Output of a DFT surrogate (not first-principles results):

| crystal | method | remark | result |
|---|---|---|---|
| glassy 89.5SiO2-7.2Al2O3-3.3La2O3 (mol%) | ML-r²SCAN | a learned potential made the glass | estimated band gap Eg including band-tail states 4.6 eV |
| cubic MgAu (111)/tetragonal PrOBr (001) interface, lattice match 2 | ML-r²SCAN+rVV10 | this method failed a lab check | W_sep 0.3 J m⁻² |
| MoTc on amorphous Al2O3 | ML-r²SCAN | a learned potential made the glass | unrelaxed work of adhesion 2.3 J m⁻² |
| Pb (110)–MoSSe monolayer (S side down) interface | ML-r²SCAN+rVV10 | - | rigid work of separation 0.5 J m⁻² |